Estimates, from a fitted model

# ML-estimated band gap [electronvolts]; ML-estimated highest phonon frequency [wavenumbers]; ML-estimated thermal conductivity [W/(cm K)]; ML-estimated static dielectric constant
silver selenide (Ag₀.₁Se₀.₉) | 1.69 258 0.0073 12.8
FeC2S2O2 | 2.77 1625 0.0333 6.4
Y₆Na₃IO₁₀ | 4.80 609 0.0217 13.1
barium yttrium aluminum oxide (Ba₂YAl₃O₈) | 6.05 875 0.0207 12.3
GaAs0.9Bi0.1 | 0.82 269 0.085 14.8
Rb₃NaMo₁.₉₈W₀.₀₂O₈ | 4.73 924 0.0142 6.6
FeIn₂S₃Se | 1.30 357 0.0196 11.7
LiSb3(SeO6)2 | 4.21 913 0.0255 10.6
thallium iron chloride (Tl₂FeCl₄) | 2.71 276 0.0059 11.3
barium tin bismuth selenide (Ba₃Sn₀.₁₆Bi₂.₈₄Se₈) | 0.88 187 0.0053 58
SrAlBO3F2 | 7.76 1319 0.0351 8.7
Sn2SeI2 [R-3m] | 1.34 151 0.0053 47.6
Ga₃Be₂Y₇Te₃O₂₆ | 4.56 875 0.0208 14.5
Ti0.965V0.0068P0.0612O1.967 | 3.22 881 0.0440 49.6
tin indium sulfide (Sn₀.₉₉In₀.₀₁S) | 1.10 274 0.0140 30.5
samarium iron sulfide (SmFeS₃) | 0.74 358 0.0154 22.1